Machine-learning estimates, not calculations

ML-estimated r2SCAN+rVV10 predicts that the CuAu(101)/OsB2(210) (ruthenium diboride structure) interface (remark: this method has passed no lab check, and failed one on pairs that react) has a work of separation of 2.72 J/m². ML-estimated r2SCAN+rVV10 gives P-1 Mg2V2O7(001) on Fm-3m YN(100) a work of separation of 1.49 J/m². ML-estimated r2SCAN+rVV10 gives C2/m Sr2Ru3O10(10-1) on Fm-3m Al(100) a work of separation of 3.87 J/m². ML-estimated r2SCAN+rVV10 predicts that antifluorite Ir2P(111)/orthorhombic InI(010) (remark: this method failed a lab check: work of separation) has a work of separation of 1.2 J/m². ML-estimated r2SCAN+rVV10 gives fcc Pt(100)/hexagonal MoSe2(0001) (remark: this method failed a lab check: work of separation) a work of separation of 1.54 J/m². ML-estimated r2SCAN+rVV10 gives tetragonal V3B2(100)/trigonal Ti2O(01-11) a work of separation of 4.6 J/m². ML-estimated r2SCAN+rVV10 gives the Bi(0001)/NaF(110) (rock salt structure) interface (remark: this method failed a lab check: a work of adhesion's change between two substrates) a work of separation of 0.21 J/m². ML-estimated r2SCAN+rVV10 predicts that B2 HoRh(100)/MAX-phase Ti2AlN(0001) has a work of separation of 4.7 J/m². ML-estimated r2SCAN+rVV10 predicts that P63/mmc GaS(0001) on P-3m1 Ge2Sb2Te5(0001) has a work of separation of 0.22 J/m². ML-estimated r2SCAN+rVV10 predicts that cubic Ge(110)/cubic SrSe(100) has a work of separation of 0.48 J/m². ML-estimated r2SCAN+rVV10 gives bcc Li(110)/orthorhombic YAlO3(110) (remark: this method failed a lab check: work of separation) a work of separation of 1.46 J/m². ML-estimated r2SCAN+rVV10 gives tetragonal TaP(001)/β-In2S3(001) (remark: this method failed a lab check: work of separation) a work of separation of 2.79 J/m². ML-estimated r2SCAN+rVV10 gives cubic TaC(100)/orthorhombic ZrGe2(021) a work of separation of 1.47 J/m². ML-estimated r2SCAN+rVV10 gives fcc Cu(100)/orthorhombic HfSi2(001) a work of separation of 2.99 J/m². ML-estimated r2SCAN+rVV10 predicts that α-MoGe2(101)/cubic BeS(110) (remark: this method failed a lab check: work of separation) has a work of separation of 0.75 J/m². ML-estimated r2SCAN+rVV10 predicts that tetragonal PbTiO3(100)/cubic PbS(110) has a work of separation of 0.8 J/m².